Crystal; Functional; Remark; Schottky barrier Φn [eV]
P6/mmm NbB2(10-11) on R-3m Bi2Te3(0001); ML-r²SCAN+rVV10 with HSE06 band edges; this method failed a lab check; -0.84
TiGe2(111) contact to Mg2PN3(100); ML-r²SCAN+rVV10 with HSE06 band edges; this method failed a lab check; 3.40
Fm-3m Ag(111) on P42/mnm SnO2(101), fit 2; ML-r²SCAN+rVV10 with HSE06 band edges; this method failed a lab check; 0.01
TiAl(001) contact to OsAl2(001); ML-r²SCAN+rVV10 with HSE06 band edges; this method failed a lab check; 0.36